Rough figures, taken from calculations and perturbed at random

| Crystal | Case | Functional | Result |
|---|---|---|---|
| monoclinic HfO2 | complex of carbon in place of one oxygen atom and niobium replacing a hafnium atom | approximate HSE06 | binding energy (positive if they attract) (C_O(-2) + Nb_Hf(+1) → C_O–Nb_Hf(-1)) 1.92 eV |
| 4H-SiC | Cl_C-N_C pair | approximate HSE06 | binding energy for Cl_C(+1) + N_C(+1) → Cl_C–N_C(+2) 0.02 eV |